Neural-network predictions for materials that may not exist (not calculations)

Calculations on Zn on Si's site in SiSe2 in P21/c with ML-HSE06 (remark: further charges may be stable) yield a charge-state transition level (0/−) referenced to the VBM of 1.1 eV.
With ML-DD-RSH-CAM, we obtain for O-site Cu in LiBiPt$_{2}$O$_{4}$ in P4/nmm, No. 129 (remark: further charges may be stable) a charge-state transition level (0/−) referenced to the VBM of 1.0 eV.